Estimates, from a fitted model

ML-estimated melting point [K]
LuAg 1538
I4/mcm Br5MnRb3 764
CoRhCl4 743
Lu26Nb8In9 1585
LuZn2 1334
SeF4 250
Ag3InAl2Se6 1170
K3LaCl6 939
InSI 939
CaMn2Ge4 1111
Sr3NiI2Br6 924
I3N 306
Si3Mg2 1101
Au3P 896
I4/mmm Al8LuZr4 1848
TiRe2 2805
Zn6SnSe8 1387
CuSiIr 1428
Sc1.6Nd0.4C2.566 2205
O2PCl 398